Machine-learning estimates, not calculations

Q: What does ML-r2SCAN+rVV10 give for Mo2N(001) grown on V5Si3(100)?
A: The work of separation is 4.1 J m⁻².

Task: estimate the ML-r2SCAN+rVV10 result for a film of Ga(010) on SrO-ended SrTiO3(001) (remark: this method failed a lab check: a work of adhesion's change between two substrates).
Answer: work of separation 0.7 J m⁻²

Task: estimate the ML-r2SCAN+rVV10 result for Sc5Ge3(0001) grown on TaSi2(0001).
Answer: work of separation 3.1 J m⁻²

Q: What does ML-r2SCAN+rVV10 give for KZnF3(110) grown on CdCN2(11-20)?
A: The work of separation is 0.8 J m⁻².

Task: estimate the ML-r2SCAN+rVV10 result for I-4 Ni3P(100) on P42/mnm MgH2(100) (remark: this method failed a lab check: work of separation).
Answer: work of separation 2 J m⁻²

Q: What does ML-r2SCAN+rVV10 give for Li2AgSb(110) grown on RuTe2(110)?
A: The work of separation is 1.2 J m⁻².

Task: estimate the ML-r2SCAN+rVV10 result for ScAl3(100) grown on SrNb4O6(001).
Answer: work of separation 2 J m⁻²

Task: estimate the ML-r2SCAN+rVV10 result for Fd-3m NdPt2(111) on P63/mmc Ti(10-10).
Answer: work of separation 3.9 J m⁻²

Q: What does ML-r2SCAN+rVV10 give for RbGeI3(110) grown on AlInAs2(100) [zincblende (110)]?
A: The work of separation is 0.3 J m⁻².

Task: estimate the ML-r2SCAN+rVV10 result for Ti4O5(100) grown on HfRu(100).
Answer: work of separation 3.6 J m⁻²

Q: What does ML-r2SCAN+rVV10 give for I-42d CuAlSe2(103) on Fm-3m NaCl(110)?
A: The work of separation is 0.4 J m⁻².

Q: What does ML-r2SCAN+rVV10 give for YMg(110) grown on ScVO4(101) (remark: this method failed a lab check: work of separation)?
A: The work of separation is 2.2 J m⁻².

Q: What does ML-r2SCAN+rVV10 give for PtS(101) grown on BaMg2Bi2(0001)?
A: The work of separation is 1.3 J m⁻².

Q: What does ML-r2SCAN+rVV10 give for BaMoO3(100) grown on YB2(10-10)?
A: The work of separation is 4 J m⁻².

Task: estimate the ML-r2SCAN+rVV10 result for Er2O2Se(01-11) grown on CeO2(110).
Answer: work of separation 1.1 J m⁻²

Q: What does ML-r2SCAN+rVV10 give for AuSn(0001) grown on ZrCl2(0001) (remark: this method failed a lab check: work of separation)?
A: The work of separation is 0.2 J m⁻².

Q: What does ML-r2SCAN+rVV10 give for Pm-3m TbMg(100) on Pm-3m NiAl(110)?
A: The work of separation is 2.6 J m⁻².

Task: estimate the ML-r2SCAN+rVV10 result for Fe3Al(110) grown on Cu(110).
Answer: work of separation 3.4 J m⁻²

Task: estimate the ML-r2SCAN+rVV10 result for NiS(02-21) grown on ScNi2(111).
Answer: work of separation 3.6 J m⁻²

Q: What does ML-r2SCAN+rVV10 give for HfTe2(0001) grown on MgSiAs2(110) (remark: this method failed a lab check: work of separation)?
A: The work of separation is 0.2 J m⁻².

Q: What does ML-r2SCAN+rVV10 give for a film of Pt3Sn(111) on VC(110) (remark: this method has passed no lab check, and failed one on pairs that react)?
A: The work of separation is 3.7 J m⁻².

Task: estimate the ML-r2SCAN+rVV10 result for TiSi2(021) (Cmcm) grown on GaSb(110) (remark: this method failed a lab check: work of separation).
Answer: work of separation 1.1 J m⁻²

Task: estimate the ML-r2SCAN+rVV10 result for Au(110) grown on ScS(100).
Answer: work of separation 1.8 J m⁻²

Q: What does ML-r2SCAN+rVV10 give for Nb(110) on N-ended TaN(0001) (tungsten carbide structure) (remark: this method has passed no lab check, and failed one on pairs that react)?
A: The work of separation is 6.2 J m⁻².